Estimates for ideal, clean interfaces

Compound	Theory	Remark	Result
P42/mnm CoGa3(111) on P-3m1 Sb2Te(0001)	ML-predicted r²SCAN+rVV10	-	work of separation (WoS) 0.91 J m-2
CrB-type NiB(010)/CdSb-type ZnAs(100)	ML-predicted r²SCAN+rVV10	this method failed a lab check: work of separation	work of separation (WoS) 1.28 J m-2
rhombohedral KLaTe₂(0001)/trigonal CaO₂H₂(0001)	ML-predicted r²SCAN+rVV10	-	work of separation (WoS) 0.36 J m-2
cubic FeNi₃(111)/hexagonal BN(0001)	ML-predicted r²SCAN+rVV10	this method failed a lab check: work of separation	work of separation (WoS) 1.12 J m-2
P-6m2 WC(10-10) on Cmcm LaRh(001)	ML-predicted r²SCAN+rVV10	-	work of separation (WoS) 3.37 J m-2
orthorhombic FeAl₆(001)/cubic Cs₂SnCl₆(111)	ML-predicted r²SCAN+rVV10	this method failed a lab check: work of separation	work of separation (WoS) 1.06 J m-2
Pnma Ru2Si(001) on Pnma NiSi(011)	ML-predicted r²SCAN+rVV10	-	work of separation (WoS) 3.28 J m-2
cubic TiRu(110)/cubic BAs(110)	ML-predicted r²SCAN+rVV10	this method failed a lab check: work of separation	work of separation (WoS) 3.18 J m-2
cubic HfB₁₂(111)/cubic ZrB₁₂(111)	ML-predicted r²SCAN+rVV10	-	work of separation (WoS) 6.5 J m-2
B2 HoMg(100)/anti-Ruddlesden–Popper Ca₄Bi₂O(001)	ML-predicted r²SCAN+rVV10	this method failed a lab check: work of separation	work of separation (WoS) 1 J m-2
Fm-3m Ag(111) on I-42m NiSi3P4(102)	ML-predicted r²SCAN+rVV10	this method failed a lab check: work of separation	work of separation (WoS) 1.46 J m-2
trigonal Ta₂C(0001)/orthorhombic PtSi(101)	ML-predicted r²SCAN+rVV10	-	work of separation (WoS) 4.4 J m-2
La(001)/B-terminated rhenium diboride-structured ReB₂(0001) interface	ML-predicted r²SCAN+rVV10	this method has passed no lab check, and failed one on pairs that react	interfacial cleavage energy 3.46 J m-2
oP₁₀-CrB₄(101)/L10 NbIr(110)	ML-predicted r²SCAN+rVV10	-	work of separation (WoS) 5.36 J m-2
hexagonal Zn(0001)/monoclinic As₂Te₃(001)	ML-predicted r²SCAN+rVV10	this method failed a lab check: work of separation	work of separation (WoS) 0.54 J m-2
tetragonal Ta₂Ni(110)/hexagonal PdTe(101̄0)	ML-predicted r²SCAN+rVV10	-	work of separation (WoS) 3.27 J m-2
α-Ti₃SiC₂(0001)/rhombohedral NiS(112̄0)	ML-predicted r²SCAN+rVV10	-	work of separation (WoS) 4.03 J m-2
fcc Co(100)/L12 ThRh₃(100)	ML-predicted r²SCAN+rVV10	-	work of separation (WoS) 4.77 J m-2
orthorhombic RuB₂(100)/tetragonal Ta₂Si(101)	ML-predicted r²SCAN+rVV10	-	work of separation (WoS) 4.21 J m-2
β-Mo₂N(100)/fcc Pd(100)	ML-predicted r²SCAN+rVV10	-	work of separation (WoS) 3.79 J m-2
tetragonal PbTiO₃(100)/rock-salt KH(100)	ML-predicted r²SCAN+rVV10	-	work of separation (WoS) 1.76 J m-2
Pm-3m KZnF3(100) on Pa-3 RuSe2(100)	ML-predicted r²SCAN+rVV10	-	work of separation (WoS) 0.77 J m-2
cubic YSe(100)/α-NdB₃O₆(101̄)	ML-predicted r²SCAN+rVV10	this method failed a lab check: work of separation	work of separation (WoS) 0.78 J m-2
hexagonal Hf₅Al₃N(101̄1)/orthorhombic Ti₆Ge₅(011)	ML-predicted r²SCAN+rVV10	-	work of separation (WoS) 3.82 J m-2
RuAl(110)/GeO₂(0001) (quartz type) interface	ML-predicted r²SCAN+rVV10	this method failed a lab check: a work of adhesion's change between two substrates	interfacial cleavage energy 0.56 J m-2
Sn(100)/orthorhombic perovskite-structured LaInO₃(010) interface	ML-predicted r²SCAN+rVV10	this method failed a lab check: a work of adhesion's change between two substrates	interfacial cleavage energy 1.66 J m-2
Pm-3m ScAl3(110) on Imma Zn2SnO4(001) [spinel (100)]	ML-predicted r²SCAN+rVV10	this method failed a lab check: work of separation	work of separation (WoS) 2.53 J m-2
Fm-3m Ir(110) on C2/c SrAl4O7(001)	ML-predicted r²SCAN+rVV10	this method failed a lab check: work of separation	work of separation (WoS) 2.21 J m-2
α-Ga(001)/monoclinic MnPS₃(001)	ML-predicted r²SCAN+rVV10	this method failed a lab check: work of separation	work of separation (WoS) 0.38 J m-2
hexagonal Ti₂InN(0001)/CsCl-type HoHg(111)	ML-predicted r²SCAN+rVV10	-	work of separation (WoS) 3.16 J m-2
CrB-type NiB(111)/monoclinic Zn₂V₂O₇(110)	ML-predicted r²SCAN+rVV10	this method failed a lab check: work of separation	work of separation (WoS) 1.19 J m-2
P42/mnm MoO2(100) on Pm-3m ThTe(111)	ML-predicted r²SCAN+rVV10	-	work of separation (WoS) 3.05 J m-2